Surrogate-model predictions

With surrogate r2SCAN+rVV10, we obtain for an orthorhombic InGaN2(010) [wurtzite (10-10)]/orthorhombic Zn2PN3(100) junction a work of separation of 1.68 J/m².
Calculations on a hexagonal SrAg5(10-10)/orthorhombic ZrSi2(010) junction with surrogate r2SCAN+rVV10 yield a work of separation of 2.29 J/m².
With surrogate r2SCAN+rVV10, we obtain for a cubic Ni(100)/rhombohedral Bi4Te3(01-15) junction (remark: this method failed a lab check: work of separation) a work of separation of 2.42 J/m².
Calculations on a rhombohedral NaTmS2(10-14)/cubic Li2Te(110) junction with surrogate r2SCAN+rVV10 yield a work of separation of 0.48 J/m².
With surrogate r2SCAN+rVV10, we obtain for a rhombohedral B13C2(0001)/orthorhombic TlAgTe(101) junction (remark: this method failed a lab check: work of separation) a work of separation of 1.32 J/m².
With surrogate r2SCAN+rVV10, we obtain for a cubic VTc(110)/trigonal Zr5Te6(10-11) junction a work of separation of 2.14 J/m².
Calculations on a rhombohedral KLaTe2(10-14)/tetragonal MgGeAs2(110) junction with surrogate r2SCAN+rVV10 yield a work of separation of 0.46 J/m².
With surrogate r2SCAN+rVV10, we obtain for Pnma Ni3B(001) on I4/mmm VNi3(112) a work of separation of 5.27 J/m².
Calculations on an orthorhombic Ru2Si(010)/W(110) (Pm-3n) junction with surrogate r2SCAN+rVV10 yield a work of separation of 5.35 J/m².
Calculations on a tetragonal Ti5Si4(100)/rhombohedral MgAl2Se4(0001) junction with surrogate r2SCAN+rVV10 (remark: this method failed a lab check: work of separation) yield a work of separation of 0.51 J/m².
Calculations on a hexagonal Mg(10-10)/hexagonal K3Sb(0001) junction with surrogate r2SCAN+rVV10 (remark: this method failed a lab check: work of separation) yield a work of separation of 0.61 J/m².
With surrogate r2SCAN+rVV10, we obtain for a tetragonal YSi2(101)/orthorhombic Cu2ZnSiS4(110) junction (remark: this method failed a lab check: work of separation) a work of separation of 1.07 J/m².
Calculations on Pna21 MgGeN2(100) on P-1 HfZrO4(101) [baddeleyite (-101)] with surrogate r2SCAN+rVV10 yield a work of separation of 2.24 J/m².
Calculations on an orthorhombic BiTi8O7(010)/cubic Li(110) junction with surrogate r2SCAN+rVV10 yield a work of separation of 1.73 J/m².
With surrogate r2SCAN+rVV10, we obtain for a cubic TbZn(100)/hexagonal TaSi2(10-10) junction a work of separation of 3.54 J/m².
Calculations on a trigonal HfS2(0001)/rhombohedral MoS2(0001) junction with surrogate r2SCAN+rVV10 yield a work of separation of 0.28 J/m².